Calculated results with some random noise added

## sapphire (aluminum oxide), Y-for-Al substitution complexed with a Ge-for-Al substitution
approximate HSE06 results
remark: Ge_Al–Y_Al(-3) may not be converged; some electrons of Ge_Al–Y_Al(-3) may be the host's own
(-/3-) charge transition level below the CBM: 0.75 eV

## HfO2 (hafnia) (Pca21, No. 29), Ta-for-Hf substitution complexed with a La-for-Hf substitution
approximate HSE06 results
(+/0) charge transition level below the CBM: 5.41 eV